compound	functional	remark	Schottky barrier to the conduction band [eV]
AlN(112̄0) contacted by Ag(110)	ML-r2SCAN+rVV10 with HSE06 band edges	this method failed a lab check	2.80